Machine-learning estimates, not calculations

Within estimated r2SCAN+rVV10, P63/mmc Ti2GaC(0001) on Fm-3m CeO2(110) (remark: this method failed a lab check: work of separation) is found to have an ideal work of separation of 3.7 J m⁻².
Within estimated r2SCAN+rVV10, YSi2(101) (I41/amd) on top of Cu2HgGeS4(110) (I-42m) (remark: this method failed a lab check: work of separation) is found to have an ideal work of separation of 1.9 J m⁻².
Within estimated r2SCAN+rVV10, LaCuOSe(100) (P4/nmm) on top of LaAsTe(001) (Pnma) is found to have an ideal work of separation of 1 J m⁻².
Ti3O(10-10) (P-31c) on top of BeO(0001)B (P63mc) was studied in estimated r2SCAN+rVV10 (remark: this method failed a lab check: work of separation), where its ideal work of separation equals 2.3 J m⁻².